Throughout this document, values are a machine-learned model's estimates of what the named functional would produce, not calculations or measurements. Some random noise has been added.

With surrogate r2SCAN, the minimum segregation energy (interface minus semiconductor interior, at the most favourable site) for Al on the Si sublattice at the buried interface of amorphous Al2O3-covered Si3Ge(001) (remark: an idealized interface; a learned potential made the glass) is -1.3 eV.
The surrogate HSE06 result for the pairing energy (isolated neutral defects minus neutral pair, positive if bound) of a complex of Be occupying one Si site and Cu occupying one Si site at nearest-neighbour separation in silicon is 0.69 eV.
For reference, the surrogate HSE06 pairwise binding energy for the defect formed when the V_O defect captures an interstitial Sc atom in fluorite CeO2 (remark: all defects neutral) is 1.33 eV.
The defect binding energy (pair and separate parts all uncharged, positive means bound) obtained with surrogate HSE06 for an adsorbed Au atom as a nearest neighbour of Sr substituting for Te in monolayer MoTe2 is about 1.51 eV.
Here the relaxed separation energy per unit area for the Hf(0001)/LiCl(001) (rock salt structure) interface with 3.9e14 Mn atoms per square centimetre (remark: this method failed a lab check: a work of adhesion's change between two substrates) is given by surrogate r2SCAN+rVV10 as 0.9 J/m2.
The predicted relaxed work of separation (cost per unit area of detaching the film, with the impurity on the more favourable face) for rhenium diboride-type ReB2(11-20) covered first with N at 0.95 monolayer coverage and then with Ag(111) (remark: this method has passed no lab check, and failed one on pairs that react), using surrogate r2SCAN+rVV10, is 1.0 J/m².
Q: What is the surrogate HSE06 pair binding strength (energy by which the neutral pair lies below its separate neutral constituents) for a defect pair in monolayer MoSe2 with a vacant Mo site next to substitutional N on the Se site? A: 0.5 eV.
Result for the Au interstitial where amorphous Zn0.7Zr0.3O1.3 meets Si(001) (remark: an idealized interface; a learned potential made the glass), surrogate r2SCAN level, segregation energy: -1.94 eV.
Within the surrogate r2SCAN approximation, the solute segregation energy (energy with the dopant at its preferred interface site less that with it in the semiconductor) for the TaB2 (AlB2 type)/Si(111) interface with the In_Si substitutional defect (remark: an idealized interface) takes the value -1.2 eV.
Entry for a pair of adjacent defects in zinc-blende ZnSe comprising interstitial Zr and C at a site normally held by Se: surrogate HSE06 pair binding energy (neutral charge states, negative if unbound) = 4.6 eV.
For an extra Ti atom between lattice sites attached to a dopant-vacancy complex of composition Zn2V in silicon (remark: all defects neutral), the surrogate HSE06 binding energy of the added interstitial is 2.0 eV.
For a dopant-vacancy complex of composition Be2AsV in Ge, the overall cluster binding energy (all species neutral, positive when more stable than the fully separated parts) expected from surrogate HSE06 is about 2.46 eV.
For a defect pair in Sc2O3 (Ia-3) with C at a site normally held by O next to substitutional As on the O site, we find the surrogate HSE06 pair binding strength (energy by which the neutral pair lies below its separate neutral constituents) to be about 2.5 eV.
The relaxed separation energy per unit area that surrogate r2SCAN assigns to Ir(111) bonded to rock salt-type VN(001) with 3.3e14 atoms/cm² of Al in between (remark: not checked against measurements) is about 1.6 J/m².
Using surrogate HSE06, we find that the binding energy (neutral pair relative to its separate neutral parts, positive if bound) for ZnTe (F-43m) containing the F-on-Te substitution and substitutional N on the Te site as nearest neighbours is about 1.95 eV.
